Machine-learning estimates, not calculations

* wurtzite ZnO [P63mc], Ca_Zn-Re_Zn pair: ML-estimated HSE06 (remark: shallow levels aren't counted) location of ε(+2/+1) above the valence band edge 1.96 eV
* Si-I, Au_Si-Ni_i complex: estimated HSE06 (remark: shallow levels aren't counted) E(0/-1) − E_VBM 0.61 eV
* β-Si3N4, P-on-Si substitution in the first coordination shell of Sr occupying one Si site: surrogate HSE06 (remark: shallow levels aren't counted) position of the -1/-3 level above the VBM 4.9 eV
* germanium, Re_Ge-V_Ge pair: ML-estimated HSE06 (remark: shallow levels aren't counted) ε(+1/0) − E_V 0.09 eV
* polar orthorhombic HfO2, substitutional S on the O sublattice paired with a Sc_Hf substitution: ML-HSE06 (remark: shallow levels aren't counted) +7/+5 ionization level above the VBM 0.69 eV
* HfZrO4 [Pc], nearest-neighbor pair of yttrium substituting for zirconium and an iron atom occupying a zirconium site, an ordered alloy: ML-estimated HSE06 (remark: shallow levels aren't counted) transition level above valence band (-1/-2) 1.38 eV
* rhombohedral LaAlO3, oxygen replacing a lanthanum atom beside substitutional sodium on the lanthanum sublattice: estimated HSE06 (remark: shallow levels aren't counted) E(-3/-4) − E_VBM 3.75 eV
* alpha-quartz SiO2 [P3221], single Sb atom replacing Si as a nearest neighbour of substitutional Al on the Si site: surrogate HSE06 (remark: shallow levels aren't counted) +1/0 level, VBM-referenced 0.49 eV
* rutile SnO2, C on O's site next to a vacancy of Sn: ML-predicted HSE06 (remark: shallow levels aren't counted) position of the +4/+3 level above the VBM 1.17 eV
* monoclinic ZrO2, arsenic replacing a zirconium atom next to barium replacing a zirconium atom: ML-estimated HSE06 (remark: shallow levels aren't counted) transition level for +1/-1 relative to the VBM 1.55 eV
* zinc-blende InP, nitrogen replacing a phosphorus atom beside fluorine in place of one phosphorus atom: surrogate HSE06 (remark: shallow levels aren't counted) transition level above valence band (+1/0) 0.94 eV
* β-Ga2O3, Mg_Ga-Y_Ga pair: ML-predicted HSE06 (remark: shallow levels aren't counted) location of ε(+1/0) above the valence band edge 0.53 eV